indium phosphide/ZnSe₀.₈₁₂₅Te₀.₁₈₇₅ heterojunction (substrate: InP(001)) / ML-HSE06+SOC (remark: this method failed a lab check) / electron barrier from the first layer into the second 0.4 eV
Al₀.₂₅Ga₀.₇₅As₀.₅P₀.₅/GaAs₀.₉₃₇₅P₀.₀₆₂₅ heterojunction (substrate: InP(001)) / ML-HSE06+SOC (remark: this method failed a lab check) / electron barrier from the first layer into the second -0.3 eV
In₀.₃₇₅Ga₀.₆₂₅As/Al₀.₉₃₇₅Ga₀.₀₆₂₅As heterojunction (substrate: In₀.₀₆₂₅Al₀.₉₃₇₅As(110)) / ML-HSE06+SOC (remark: this method failed a lab check) / electron barrier from the first layer into the second 0.5 eV
GaAs0.9375P0.0625/In0.75Al0.25As0.8125P0.1875 on GaAs(001) / ML-HSE06+SOC (remark: this method failed a lab check) / electron barrier from the first layer into the second -0.2 eV
In₀.₈₇₅Ga₀.₁₂₅As/In₀.₂₅Al₀.₄₃₇₅Ga₀.₃₁₂₅Sb heterojunction (substrate: CdTe(001)) / ML-HSE06+SOC (remark: this method failed a lab check) / electron barrier from the first layer into the second 1.1 eV
In₀.₃₁₂₅Ga₀.₆₈₇₅As₀.₇₅Sb₀.₂₅/Zn₀.₃₁₂₅Mg₀.₆₈₇₅Se heterojunction (substrate: InP(110)) / ML-HSE06+SOC (remark: this method failed a lab check) / electron barrier from the first layer into the second 0.6 eV
In₀.₀₆₂₅Al₀.₁₈₇₅Ga₀.₇₅As/GaAs₀.₈₁₂₅P₀.₁₈₇₅ heterojunction (substrate: AlAs₀.₁₂₅P₀.₈₇₅(001)) / ML-HSE06+SOC (remark: this method failed a lab check) / electron barrier from the first layer into the second 0.1 eV
InAs₀.₄₃₇₅P₀.₅₆₂₅/In₀.₃₁₂₅Al₀.₃₇₅Ga₀.₃₁₂₅As₀.₈₁₂₅P₀.₁₈₇₅ heterojunction (substrate: GaAs(110)) / ML-HSE06+SOC (remark: this method failed a lab check) / electron barrier from the first layer into the second 0.5 eV